Estimated by a model fitted to DFT

Formula & Theory & Remark & Result \\
\hline
TiSi-terminated Mn5Si3-structured Ti$_5$Si$_3$(10−11)/Sr(111) interface & estimated r²SCAN+rVV10 & this method has passed no lab check, and failed one on pairs that react & interfacial cleavage energy 1.76 J m⁻² \\
P63/mmc Zr(10-11) on Fm-3m Co2FeAl(110) & estimated r²SCAN+rVV10 & - & work of separation (WoS) 4.05 J m⁻² \\
V$_3$Ge(100) [Pm-3n] grown on Re(10-10) [P6$_3$/mmc] & estimated r²SCAN+rVV10 & - & work of separation (WoS) 4.82 J m⁻² \\
Pd(100) [Fm-3m] grown on BaNb$_4$O$_6$(100) [P4/mmm] & estimated r²SCAN+rVV10 & - & work of separation (WoS) 3.51 J m⁻² \\